compound  symmetry  case  method  close anti-site pair energy [eV]
LaPS  Pnma  P and S on each other's sites, charge: 0  ML-r2SCAN meta-GGA  2.42